Rough figures, taken from calculations and perturbed at random

{"formula": "θ-aluminum oxide", "sg": "C2/m", "case": "magnesium atom occupying an aluminum lattice site", "xc": "approximate hybrid DFT (HSE06)", "transition level above valence band (0/-1) [eV]": 0.58}
{"formula": "HfO₂ (hafnia)", "sg": "Pca2₁", "case": "magnesium–silicon defect pair (Mg_Hf–Si_Hf)", "xc": "approximate hybrid DFT (HSE06)", "transition level above valence band (-2/-3) [eV]": 4.84}